Machine-learning estimates, not calculations

crystal & space group & system & functional & remark & result \\
\hline
C & Fd-3m & N on C's site next to interstitial F & ML-predicted HSE06 & shallow levels aren't counted & charge-state transition level (-1/-2) referenced to the VBM 5.21 eV \\
ZnSe (zinc selenide) & - & Sc-Zr pair (Sc$_{Zn}$–Zr$_{Zn}$) & ML-estimated HSE06 & shallow levels aren't counted & charge-state transition level (+3/+2) referenced to the VBM 1.47 eV \\
rutile tin dioxide & P4$_{2}$/mnm, tetragonal & Al-As pair (Al$_{Sn}$–As$_{O}$) & ML-HSE06 & shallow levels aren't counted & charge-state transition level (+5/+4) referenced to the VBM 0.17 eV \\
zinc-blende SiGe & F$\bar{4}$3m, cubic & Na-vacancy pair (Na$_{Si}$–V$_{Ge}$), an ordered alloy & ML-HSE06 & shallow levels aren't counted & charge-state transition level (0/-1) referenced to the VBM 0.28 eV \\
4H-silicon carbide & - & Ag-Sc pair (Ag$_{Si}$–Sc$_{Si}$) & estimated HSE06 & shallow levels aren't counted & charge-state transition level (-3/-4) referenced to the VBM 2.92 eV \\
baddeleyite (zirconium dioxide) & - & Na-O pair (Na$_{Zr}$–O$_{i}$) & estimated HSE06 & shallow levels aren't counted & charge-state transition level (0/-1) referenced to the VBM 1.21 eV \\
HfO2 & Pca21 & I on O's site next to interstitial H & ML-HSE06 & shallow levels aren't counted & charge-state transition level (+6/+4) referenced to the VBM 0.27 eV \\
theta-aluminum oxide & C2/m, monoclinic & C-Ga pair (C$_{Al}$–Ga$_{Al}$) & ML-predicted HSE06 & shallow levels aren't counted & charge-state transition level (-2/-4) referenced to the VBM 6.37 eV \\
rutile GeO2 & P42/mnm & Sn on Ge's site next to interstitial O & ML-estimated HSE06 & shallow levels aren't counted & charge-state transition level (0/-2) referenced to the VBM 2.93 eV \\
β-gallium(III) oxide & C2/m, monoclinic & Cu-O pair (Cu$_{i}$–O$_{i}$) & estimated HSE06 & shallow levels aren't counted & charge-state transition level (+2/+1) referenced to the VBM 1.83 eV \\
CaF2 & Fm-3m & interstitial C next to interstitial O & ML-estimated HSE06 & shallow levels aren't counted & charge-state transition level (-1/-2) referenced to the VBM 5.98 eV \\
alpha-quartz SiO2 & P3221 & Be on Si's site next to interstitial C & surrogate HSE06 & shallow levels aren't counted & charge-state transition level (+2/+1) referenced to the VBM 0.66 eV \\
GaN (gallium nitride) & - & Fe-Mn pair (Fe$_{Ga}$–Mn$_{Ga}$) & estimated HSE06 & shallow levels aren't counted & charge-state transition level (0/-1) referenced to the VBM 1.59 eV \\
GaSb (gallium antimonide) & - & Mg-vacancy pair (Mg$_{Ga}$–V$_{Sb}$) & ML-estimated HSE06 & shallow levels aren't counted & charge-state transition level (0/-2) referenced to the VBM 0.56 eV \\
ZnO (zinc oxide) & - & Lu-Ti pair (Lu$_{Zn}$–Ti$_{Zn}$) & estimated HSE06 & shallow levels aren't counted & charge-state transition level (+3/+2) referenced to the VBM 1.85 eV \\
beta-Si3N4 & P63/m & vacancy of N next to interstitial Cr & surrogate HSE06 & shallow levels aren't counted & charge-state transition level (+2/+1) referenced to the VBM 1.12 eV \\
HfZrO$_{4}$ (HZO) & Pc, monoclinic & Cu-F pair (Cu$_{Zr}$–F$_{O}$), an ordered alloy & estimated HSE06 & shallow levels aren't counted & charge-state transition level (-1/-2) referenced to the VBM 2.84 eV \\
diamond cubic Si & Fd-3m & Cl on Si's site next to Te on Si's site & estimated HSE06 & shallow levels aren't counted & charge-state transition level (+2/+1) referenced to the VBM 0.47 eV \\
h-BN & P63/mmc & vacancy of B next to interstitial F & ML-HSE06 & shallow levels aren't counted & charge-state transition level (+1/0) referenced to the VBM 0.83 eV \\
Ge (germanium) & - & vacancy-Co pair (V$_{Ge}$–Co$_{i}$) & surrogate HSE06 & shallow levels aren't counted & charge-state transition level (0/-1) referenced to the VBM 0.12 eV \\
rutile TiO2 & P42/mnm & Ga on Ti's site next to Zn on Ti's site & estimated HSE06 & shallow levels aren't counted & charge-state transition level (+1/0) referenced to the VBM 0.32 eV \\
AlN (aluminum nitride) & - & Mo-S pair (Mo$_{Al}$–S$_{N}$) & estimated HSE06 & shallow levels aren't counted & charge-state transition level (+2/+1) referenced to the VBM 2.56 eV \\
CdTe (cadmium telluride) & - & C-Na pair (C$_{Cd}$–Na$_{i}$) & estimated HSE06 & shallow levels aren't counted & charge-state transition level (+3/+1) referenced to the VBM 0.51 eV \\
InGaZnO$_{4}$ (IGZO) & P2/m, monoclinic & B-Co pair (B$_{In}$–Co$_{i}$), an ordered alloy & ML-HSE06 & shallow levels aren't counted & charge-state transition level (+3/+2) referenced to the VBM 0.4 eV \\